These notes report only estimates from a machine-learned model of what the named methods would give, not calculations or measurements. Some random noise has been added.

Result for a pair of adjacent defects in zinc-blende AlAs comprising one O atom in place of a host As atom and a single B interstitial, ML-predicted HSE06 level, pairing energy (isolated neutral defects minus neutral pair, positive if bound): 3.03 eV.
Using ML-predicted HSE06, we find that the pair binding energy for one Na atom in an interstitial position trapped at a vacant Si site in HfSiO4 (remark: all defects neutral) is 7.0 eV.
Property: neutral binding energy (referenced to the two isolated neutral defects, positive if pairing is favoured); system: C containing F at a site normally held by C and a single Mo interstitial as nearest neighbours; ML-predicted HSE06 value: 7.20 eV.
Based on ML-predicted HSE06, the neutral complex binding energy for Hf0.5Zr0.5O2 in hafnia's polar orthorhombic form, with Hf and Zr in alternate (001) planes with an interstitial Hf atom sitting right next to one As atom in place of a host O atom is estimated at 4.0 eV.
In ML-predicted HSE06, the pair stabilization energy (energy saved by combining two neutral defects into a neutral complex) associated with a single Ag atom replacing Hf paired with a vacancy on the O sublattice at nearest-neighbour distance in hafnon, HfSiO4 is about 6.34 eV.
Using ML-predicted HSE06, we find that the defect-pair binding energy for one vanadium atom in place of a host Zn atom directly beside an interstitial Zr atom in ZnTe (remark: all defects neutral) is 1.7 eV.
Q: What is the ML-predicted HSE06 binding energy (neutral pair relative to its separate neutral parts, positive if bound) for a single Fe interstitial and substitutional Sb on the O site in adjacent positions in the MgO (Fm-3m) lattice? A: about 6.02 eV.
Entry for the first-neighbour pair formed by the Li interstitial and one La atom in place of a host Al atom in wurtzite AlN (remark: all defects neutral): ML-predicted HSE06 pairwise binding energy = about 0.70 eV.
Within the ML-predicted HSE06 approximation, the defect-pair binding energy for a defect pair in HfSiO4 (I41/amd) with one Hf atom in an interstitial position next to the F_O substitutional defect (remark: all defects neutral) takes the value -0.93 eV.
The predicted pair binding strength (energy by which the neutral pair lies below its separate neutral constituents) for a complex of a single vanadium interstitial and one Bi atom in place of a host O atom at nearest-neighbour separation in ZnO (P63mc), using ML-predicted HSE06, is about 1.95 eV.
Using ML-predicted HSE06, we find that the defect-pair binding energy (all species neutral, positive for attraction) for an interstitial Cu atom adjacent to the Al_Sn substitutional defect in litharge-type SnO is 0.78 eV.
